Learned estimates of DFT results for known or invented materials (not simulated directly)

Task: estimate the ML-r2SCAN+rVV10 result for a dilute In solute in orthorhombic phosphorus (Cmce, No. 64).
Answer: solution energy E_sol (elemental solute reference) 0.9 eV

Task: estimate the ML-PBEsol with spin–orbit coupling result for tetragonal Cu₃SbS₄ (I-42m, No. 121).
Answer: electrical resistivity at 300 K 73 μΩ-cm

Task: estimate the ML-r2SCAN with HSE06 band edges result for the point defect Fe_Ca in monoclinic Bi₂CaO₄ (C2/c, No. 15) (at the allowed chemical potentials that minimize its formation energy) (remark: further charges may be stable).
Answer: ΔH_f (E_F = E_VBM + E_g/2) 0.4 eV

Task: estimate the ML-r2SCAN+rVV10 with HSE06 band edges result for P6₃/mmc CuScO₂(11-20) covered by Pm-3m Sc₃InN(100), coincidence cell 2 (remark: this method failed a lab check).
Answer: φ_Bn 1.2 eV

Task: estimate the ML-r2SCAN meta-GGA result for orthorhombic Al₄GaY (Immm, No. 71).
Answer: G 44 GPa

Q: What does ML-r2SCAN+U give for Bi and Ni on each other's sites in monoclinic GaNi₂BiP₂O₁₀ (P2₁/m, No. 11) (charge: 0)?
A: The site-exchange energy for two neighboring atoms is 2.1 eV.

Q: What does ML-r2SCAN meta-GGA give for Ta5Mo4Au (P4/mmm)?
A: The plasma energy is 4.7 eV.

Q: What does ML-r2SCAN+rVV10 give for the (010) surface of C6H7NO2 (P-1) (from the bulk band edges)?
A: The IP is 5.5 eV.

Task: estimate the ML-r2SCAN meta-GGA result for orthorhombic LiNa₂PO₄ (Cmc2₁, No. 36).
Answer: low-frequency dielectric constant 6.0

Task: estimate the ML-r2SCAN+rVV10 result for glassy Si₀.₅₆B₀.₄₄O₀.₁₆N₁.₀₈ (remark: a learned potential made the glass).
Answer: density 2.7 g cm⁻³

Task: estimate the ML-r2SCAN+U result for monoclinic V₃Ni₃Te₂Se₁₆ (Cm, No. 8).
Answer: formation energy per atom -0.4 eV per atom

Q: What does ML-r2SCAN+rVV10 with HSE06 band edges give for 1L-phosphorene in contact with Cu(100) (remark: this method failed a lab check)?
A: The φ_Bn is 0.4 eV.

Task: estimate the ML-HSE06 hybrid DFT result for triclinic Pt₃Al₃Nb₄AmRa₂O₂₄ (P-1, No. 2).
Answer: ion-clamped dielectric constant 4.5

Q: What does ML-r2SCAN+U give for monoclinic PbNi₂H₃P₃O₉ (Cm, No. 8)?
A: The G is 38 GPa.

Task: estimate the ML-r2SCAN meta-GGA result for a (10-10)-oriented surface of trigonal Zr₃DyN₂ (P-3m1, No. 164).
Answer: E_surf 1.8 J/m^2

Q: What does ML-r2SCAN+rVV10 give for Fm-3m BaF₂(110)/Cmme Pb₂OClF(001) (remark: this method failed a lab check)?
A: The interface separation energy is 0.4 J/m^2.